A fitted model's guesses for real and hypothetical materials (not simulated directly):

BiGaWO6 (bismuth gallium tungsten oxide) (Pmna, No. 53) was studied in ML-HSE, where its estimated E_gap equals 3.37 eV.
Within ML-HSEsol, Tl4SiSe4 (I-4, No. 82) is found to have an estimated E_gap of 1.81 eV.
Within ML-HSE, TaNi4P2 (tantalum nickel phosphide) (P42/mnm, No. 136) is found to have an estimated E_gap of 0.00 eV.
Within ML-HSE, Si7Ni11GeO27 (P4/nmm, No. 129) is found to have an estimated E_gap of 4.90 eV.